According to ML-r2SCAN+rVV10, monolayer SnO on W(100) has a Wad (unrelaxed) of 2.70 J m⁻².

According to ML-r2SCAN+rVV10, 1L PtTe2 in contact with PtTe has a Wad (unrelaxed) of 0.45 J m⁻².

At the ML-r2SCAN+rVV10 level, 1L ZrSe3 in contact with Rh(100) shows a Wad (unrelaxed) of 2.52 J m⁻².

At the ML-r2SCAN+rVV10 level, 1L MoSSe (S side down) in contact with Ti(10-11) shows a Wad (unrelaxed) of 4.20 J m⁻².